Rough figures, taken from calculations and perturbed at random.

For F substituting for O adjacent to Mg substituting for Sc (F<sub>O</sub>–Mg<sub>Sc</sub>) in cubic scandium sesquioxide (Ia-3, cubic), approximate PBE0 gives the metastable charge-state transition level (0/-) referenced to the VBM as 5.82 eV.
Within approximate r2SCAN+rVV10 with HSE06 band edges, the conduction band offset E<sub>c</sub>(film) − E<sub>c</sub>(substrate) for a SrBiO<sub>3</sub>(010) [P2<sub>1</sub>/c]/TiNiSn(110) [F-43m] stack comes to about -0.22 eV.
Approximate DFT (r2SCAN) puts the 3D migration barrier for interstitial Mn (Mn<sub>i</sub>) diffusion in diamond-cubic carbon (singly positive) at about 2.10 eV.
Approximate r2SCAN+rVV10 with HSE06 band edges valence band offset E<sub>v</sub>(bottom layer) − E<sub>v</sub>(top layer) for Mo<sub>0.5</sub>W<sub>0.5</sub>Te<sub>2</sub>/ZrSeS bilayer (remark: unreliable, as it has next to no gap; this method failed a lab check: barrier for holes): -1.32 eV.
Note on O substituting for N adjacent to a Si-on-N antisite defect (O<sub>N</sub>–Si<sub>N</sub>) in beta-trisilicon tetranitride (remark: the host may rearrange around O_N(0)): binding energy for neutral defects (> 0 is attractive) with approximate hybrid DFT (HSE06) is about 2.51 eV.
The table lists the approximate r2SCAN+rVV10 work of separation W<sub>sep</sub> for ZrO<sub>2</sub>(110) [Fm-3m] covered by CdZnTe<sub>2</sub>(112) [P-4m2] [zincblende (110)] as about 0.7 J/m2.
For an O vacancy defect (Vac<sub>O</sub>) in tetragonal tin(II) oxide, we find the approximate DFT (r2SCAN) charge-state transition level (2+/0) referenced to the VBM to be -0.1 eV.
With the approximate hybrid DFT (HSE06) functional, the 3D migration barrier for interstitial B (B<sub>i</sub>) diffusion in 3C-carborundum (triply positive) works out to about 3.29 eV.
As for MgS0.1875Se0.8125/Hg0.5625Mg0.4375S on Hg0.5625Mg0.4375S(001), the valence band offset E<sub>v</sub>(first layer) − E<sub>v</sub>(second layer) with approximate HSE06 with spin–orbit coupling comes out at about -0.3 eV.
